Estimates, from a fitted model

For each compound: ML-estimated linear expansion coefficient [10⁻⁶ K⁻¹]; ML-estimated bulk modulus K [GPa]; ML-estimated formation enthalpy [eV per atom]
Zn₃WN₄ = 6.8 150 -0.37
MnSe3Sn = 12 37 -0.59
Mn₉S₈ = 9 59 -1.01
Hf₃SiC₂ = 7.7 200 -0.99
Bi₁.₆La₀.₄Mg₄O₉ = 10 140 -2.31
Hg₃S₂Br₂O₈ = 20 43 -1.08
La0.01Mo0.99 = 5.3 260 0.00
Nd₂Ge₂O₇ (neodymium pyrogermanate) = 8 130 -2.90